Calculated results with some random noise added

compound & case & theory & remark & transition level above valence band (+7/+5) [eV] \\
\hline
monoclinic HfO2 & La on Hf's site next to S on O's site & approximate HSE06 & the host may rearrange around La_Hf–S_O(+7); La_Hf–S_O(+7) may not be converged; La_Hf–S_O(+5) may not be converged; the host may rearrange around La_Hf–S_O(+5); a level of La_Hf–S_O may be missing & 0.48 \\